Approximate values from a learned model for materials that may not exist (not calculations)

Task: estimate the ML-r²SCAN+U result for NiTiZnS6 [P42nm].
Answer: electron m* (∥ c) 2.45 m_0

Task: estimate the ML-DFT-r2SCAN result for La12GaIr28Pd7 [P4/mmm, #123].
Answer: real part of the dielectric function at 633 nm -4.1

Q: What does ML-DFT-r2SCAN give for OsC6N4H8Cl4 [P-1, #2]?
A: The non-SOC r2SCAN band gap is 1.10 eV.

Task: estimate the ML-r²SCAN+rVV10 result for K2SiP2 [Ibam, #72].
Answer: maximum phonon frequency 503 cm⁻¹

Q: What does ML-r²SCAN, of the electrons alone, at long wavelengths give for ZnSb2 [P2_1/c, #14]?
A: The double refraction is 0.331.

Task: estimate the ML-DFT-r2SCAN result for Li6Al2Si [P-3m1, #164].
Answer: electronic DOS g(EF) 0.201 per eV per atom

Q: What does ML-DFT-r2SCAN give for Ca3Al4Se9 [Cmm2, #35]?
A: The widest phononic band gap is 55 cm⁻¹.

Q: What does ML-DFT-r2SCAN give for Mn2TcGa [Fm-3m, #225]?
A: The interband imaginary permittivity ε″ at 3 eV is 17.1.